Machine-learning estimates, not calculations

* P6/mmm ZrB2(10-11) on C2/m CuNbO3(021): surrogate r2SCAN+rVV10 (remark: this method failed a lab check: work of separation) separation work 2.33 J/m2
* NbO(100) (Pm-3m) deposited on TlBiS2(10-14) (R-3m): surrogate r2SCAN+rVV10 (remark: this method failed a lab check: work of separation) separation work 2.62 J/m2
* TmTl(111) (Pm-3m) deposited on PdCu3(111) (Pm-3m): surrogate r2SCAN+rVV10 separation work 2.65 J/m2
* Pnma LaScO3(100) on F-43m GaP(100): surrogate r2SCAN+rVV10 separation work 1.03 J/m2
* NiSi2(110) (Fm-3m) deposited on Ba3SnO(110) (Pm-3m): surrogate r2SCAN+rVV10 separation work 1.21 J/m2
* Zr(10-11) (P63/mmc) deposited on NiSi(111) (Pnma): surrogate r2SCAN+rVV10 separation work 4.85 J/m2
* HfTe2(0001) (P-3m1) deposited on Ge2ON2(100) (Cmc21): surrogate r2SCAN+rVV10 (remark: this method failed a lab check: work of separation) separation work 0.4 J/m2
* Pt2B(0001) (P63/mmc) deposited on KLaS2(0001) (R-3m): surrogate r2SCAN+rVV10 (remark: this method failed a lab check: work of separation) separation work 0.52 J/m2
* PtTe(0001) (R-3m) deposited on InSe(0001) (P63/mmc): surrogate r2SCAN+rVV10 (remark: this method failed a lab check: work of separation) separation work 0.37 J/m2
* I-42d AgInSe2(103) on F-43m ZnTe(110): surrogate r2SCAN+rVV10 separation work 0.42 J/m2
* Bi2Ru2O7(110) (Fd-3m) deposited on YZn(110) (Pm-3m): surrogate r2SCAN+rVV10 separation work 4.36 J/m2
* P63/mmc Ru(10-10) on I41/a SrMoO4(101): surrogate r2SCAN+rVV10 (remark: this method failed a lab check: work of separation) separation work 0.89 J/m2
* In(101)/GeO2(100) (rutile type) stack: surrogate r2SCAN+rVV10 (remark: this method failed a lab check: a work of adhesion's change between two substrates) ideal work of separation (W_sep) 0.52 J/m2
* WC(10-10) (P-6m2) deposited on ZnCl2(010) (Pna21): surrogate r2SCAN+rVV10 (remark: this method failed a lab check: work of separation) separation work 0.59 J/m2
* AlAs(100) (F-43m) deposited on BaB2Se6(001) (Cmce): surrogate r2SCAN+rVV10 separation work 0.48 J/m2
* I4/mcm Co2B(110) on P-3m1 Ni2In3(10-10): surrogate r2SCAN+rVV10 separation work 3.25 J/m2